Within ML-r2SCAN+rVV10, monoclinic Ba4Li4O12Tb3Y in C2/m, no. 12 is found to have a SOC-corrected formation energy of -3.09 eV atom⁻¹.